- PbZr<sub>0.32</sub>Ti<sub>0.68</sub>O<sub>3</sub>: ML-estimated high-frequency dielectric constant ~ 5.5